ML estimates for known or invented materials

According to ML-HSE06, amorphous silicon lanthanum aluminum oxynitride (Si<sub>0.51</sub>La<sub>0.27</sub>Al<sub>0.22</sub>O<sub>1.504</sub>N<sub>0.167</sub>) (remark: a learned potential made the glass) has an estimated energy gap including band tails of 4.87 eV.
At the ML-r2SCAN+rVV10 with HSE06 band edges level, I4/mmm In(001) on P4/nmm SrHBr(001) (remark: this method failed a lab check) shows a Φ<sub>Bn</sub> of 1.74 eV.
According to ML-HSE06, triclinic Nb<sub>3</sub>Cd<sub>5</sub>La<sub>7</sub>BaO<sub>24</sub> in P1 (remark: without LO-TO splitting) has an ω<sub>max</sub>(Γ) of 750 cm^-1.
According to ML-r2SCAN, orthorhombic In<sub>2</sub>NiAl in Cmcm has an estimated bandgap of 0.00 eV.
At the ML-r2SCAN+U level, Sm2ScTiO6 in P21/c (remark: without LO-TO splitting) shows an ω<sub>max</sub>(Γ) of 668 cm^-1.
According to ML-r2SCAN+rVV10 with HSE06 band edges, Hf(0001) on a SrO-ended SrTiO<sub>3</sub>(001) substrate has a Φ<sub>Bn</sub> of 0.00 eV.
According to ML-r2SCAN+U and HSE06, tetragonal UTl<sub>3</sub>F<sub>8</sub> in I4/mmm has an optical dielectric constant of 2.94.
At the ML-r2SCAN+D4 level, tetragonal SnInPt<sub>2</sub>Se<sub>8</sub> in P4 shows an estimated bandgap of 0.00 eV.
According to ML-r2SCAN+rVV10, amorphous Ge45As13Sn9Te33 (remark: a learned potential made the glass) has a ΔE<sub>f</sub> of 0.06 eV per atom.
At the ML model of a learned potential level, amorphous Ti77As23 oxynitride with 39% N shows a mass density (ρ) of 4.51 g cm⁻³.
According to ML-r2SCAN+U+rVV10, rhombohedral Cr<sub>18</sub>Si<sub>5</sub>S<sub>33</sub>(CH<sub>3</sub>)<sub>5</sub>(BS<sub>3</sub>) in R3 has an E<sub>form</sub> of -0.61 eV per atom.
According to ML-r2SCAN, a-Al<sub>0.64</sub>Si<sub>0.3</sub>Ti<sub>0.06</sub>O<sub>x</sub> (remark: a learned potential made the glass) has an estimated energy gap including band tails of 3.25 eV.
According to ML-r2SCAN with HSE06 band edges, Se incorporated on the As sublattice (Se<sub>As</sub>) in triclinic FeSi<sub>4</sub>As<sub>4</sub> in P1 (in the growth that favours it most) (remark: further charges may be stable) has a defect formation energy with E<sub>F</sub> halfway between the VBM and CBM of 0.57 eV.
At the ML-r2SCAN with HSE06's shift level, amorphous Au90Ge10 oxide (remark: a learned potential made the glass; this method failed a lab check) shows an estimated Tauc gap of 3.02 eV.
At the ML-r2SCAN level, Ru2Ni5Rh5 in C2/m shows an estimated bandgap of 0.00 eV.
According to ML-r2SCAN, a-Te<sub>0.55</sub>Si<sub>0.35</sub>Ge<sub>0.1</sub> (remark: a learned potential made the glass) has a static relative permittivity ε<sub>r</sub> of 12.5.
According to ML-r2SCAN+rVV10, tetragonal CuInS<sub>2</sub>(110) covered by tetragonal TiAlN<sub>2</sub>(001) [rock salt (100)] (remark: this method failed a lab check) has an interfacial work of separation of 1.52 J m-2.
According to ML-r2SCAN+rVV10, bilayer InAs<sub>2</sub>Se<sub>4</sub> (remark: this method failed a lab check) has a work of adhesion of 0.321 J m-2.
According to ML-r2SCAN+rVV10 with HSE06 band edges, cubic CoSi<sub>2</sub>(111) deposited on tetragonal Ca<sub>4</sub>As<sub>2</sub>O(001) (remark: this method failed a lab check) has a Φ<sub>Bn</sub> of 0.75 eV.
At the ML-r2SCAN+rVV10 with HSE06 band edges level, sillenite Bi<sub>12</sub>SiO<sub>20</sub>(110)/cubic BaSnO<sub>3</sub>(110), fit 2 shows a valence band lineup (Bi<sub>12</sub>SiO<sub>20</sub> measured from BaSnO<sub>3</sub>) of 1.03 eV.
At the ML-r2SCAN+rVV10 level, HgB2Se4 in I-4 shows a conduction-band effective mass of 0.234 mₑ.
According to ML-r2SCAN, a neutral Hg monovacancy (V<sub>Hg</sub>) in orthorhombic HgMg<sub>2</sub>As<sub>2</sub> in Ibca (Hg-rich) has a formation energy E<sub>f</sub> of 1.34 eV.
At the ML-r2SCAN with HSE06 band edges level, a NbIr<sub>3</sub>/Ge(111) Schottky contact (remark: this method failed a lab check) shows a Φ<sub>Bn</sub> of 0.63 eV.
At the ML-r2SCAN+rVV10 level, a-Te<sub>0.5</sub>Se<sub>0.33</sub>As<sub>0.17</sub> (remark: a learned potential made the glass) shows a mass density (ρ) of 5.16 g cm⁻³.